A fitted model's guesses.

At the ML-r2SCAN+rVV10 with HSE06 band edges level, rhombohedral Ti5Al2C3(0001) on top of orthorhombic SrSi6N8(010) (remark: this method failed a lab check) shows a p-type Schottky barrier height of 2.65 eV.